Calculated results with some random noise added

monoclinic HfO$_2$ in P2$_1$/c, V$_{\mathrm{Hf}}$-mediated In$_{\mathrm{Hf}}$ diffusion, 5- charge state by approximate hybrid DFT (HSE06) (remark: The guest and the vacancy have formal charges of one sign, so they may repel, and be kept together only by the definition) => ΔE$_m$ ([0 0 1] direction) 3.21 eV